Crystal	Space group	Theory	Result
SrSc2Ga9SiPd3	P4/nmm, tetragonal	ML-r²SCAN	interband ε2 (1.25 eV) 30.7
Ti5InTe2	I4/mcm	ML-r²SCAN	highest plasma frequency 2.78 eV
Ba5ScO6	C2/m	ML-r²SCAN	volume 19.2 Å³/atom
Rb4MnCr5O15Cl	P4, tetragonal	ML-r²SCAN	strongest infrared line 756 cm-1
Ag3Hg2In	I-4m2, tetragonal	ML-r²SCAN	reflectance (650 nm) 78.7 %
YAl5Fe7Ni3B3	Cmcm	ML-r²SCAN	mean sound speed 4.29 km/s
Mn4ZnSiMg2	P-6m2, hexagonal	ML-r²SCAN	reflectance (650 nm) 53.7 %
I4/mmm In(101) on R-3m PdCoO2(0001), fit 3	-	ML-r²SCAN+rVV10	shortest distance across 2.61 Å